A fitted model's guesses

NaCa2IO6 [P21/c] | ML-r2SCAN | hole effective mass 9 m_0
C7H7AgO4 [P21/c] | ML-r²SCAN+rVV10 | hole effective mass 6 m_0
SrB2Se4 [Cc] | ML-r2SCAN | hole effective mass 1.5 m_0
BiLaO2Se [Cmcm, no. 63] | ML-r2SCAN | hole effective mass 1.1 m_0